Machine-learning estimates, not calculations

When the Cd–vacancy complex (Cd_Hf–V_O) in monoclinic hafnium oxide (P2_1/c, No. 14) is calculated with ML-estimated HSE06, the complex binding energy (Cd_Hf^2- + V_O^2+ -> (Cd_Hf-V_O)^0, isolated defects minus complex) is 1.9 eV.
We ran ML-HSE06 on the P–Sn complex (P_Si–Sn_C) in 4H-silicon carbide and found that its complex binding energy (P_Si^+ + Sn_C^0 -> (P_Si-Sn_C)^+, isolated defects minus complex) is 0.54 eV.
We ran surrogate HSE06 on the Re–Ti complex (Re_La–Ti_La) in A-lanthanum oxide and found that its complex binding energy (Re_La^3+ + Ti_La^+ -> (Re_La-Ti_La)^4+, isolated defects minus complex) is 0.22 eV.
When Nb on W's site next to interstitial Cr in 2H-WSe2 (P63/mmc) is calculated with ML-estimated HSE06, the complex binding energy (Nb_W^- + Cr_i^+ -> (Nb_W-Cr_i)^0, isolated defects minus complex) is 0.52 eV.
We ran ML-predicted HSE06 on As on O's site next to Ba on In's site in InGaZnO4 (P2/m) (an ordered alloy) and found that its complex binding energy (As_O^- + Ba_In^- -> (As_O-Ba_In)^2-, isolated defects minus complex) is -0.44 eV.
We ran ML-predicted HSE06 on the Ca–Mn complex (Ca_Al–Mn_Al) in aluminum nitride and found that its complex binding energy (Ca_Al^0 + Mn_Al^2+ -> (Ca_Al-Mn_Al)^2+, isolated defects minus complex) is 0.37 eV.
We ran surrogate HSE06 on the Sn–vacancy complex (Sn_Ge–V_Si) in zinc blende SiGe (ordered alloy structure) and found that its complex binding energy (neutral defects, isolated defects minus complex) is 0.78 eV.
When Ge on Zr's site next to In on Zr's site in monoclinic ZrO2 (P21/c) is calculated with estimated HSE06 (remark: shallow levels aren't counted), the transition level ε(2+/+) measured from the VBM is 0.26 eV.
When the Ga–Zn complex (Ga_O–Zn_Al) in alpha-alumina (R-3c, No. 167) is calculated with surrogate HSE06, the complex binding energy (EF at midgap, isolated defects minus complex) is 0.57 eV.
We ran ML-predicted HSE06 on the Zr–vacancy complex (Zr_Ca–V_F) in alpha-calcium fluoride and found that its complex binding energy (Zr_Ca^- + V_F^- -> (Zr_Ca-V_F)^2-, isolated defects minus complex) is 0.73 eV.
When the Ga–N complex (Ga_B–N_B) in h-boron nitride (P6_3/mmc, No. 194) is calculated with surrogate HSE06 (remark: shallow levels aren't counted), the transition level ε(2+/+) measured down from the CBM is 5.2 eV.
When the F–N complex (F_i–N_i) in zircon-type hafnium silicate is calculated with estimated HSE06, the complex binding energy (EF at the CBM, isolated defects minus complex) is -0.38 eV.
We ran ML-estimated r2SCAN on diffusion of interstitial P in gallium nitride (q = +5) and found that its migration barrier is 2.42 eV.
We ran ML-predicted HSE06 on the S–H complex (S_O–H_i) in rutile germanium dioxide and found that its complex binding energy (EF at the CBM, isolated defects minus complex) is 0.15 eV.
We ran surrogate HSE06 on the Mg–Co complex (Mg_Si–Co_i) in silicon (remark: shallow levels aren't counted) and found that its transition level ε(0/−) measured from the VBM is 0.44 eV.
We ran ML-estimated HSE06 on the Si–Li complex (Si_Y–Li_i) in cubic yttrium oxide (Ia-3, No. 206) (remark: shallow levels aren't counted) and found that its transition level ε(2+/0) measured from the VBM is 4.38 eV.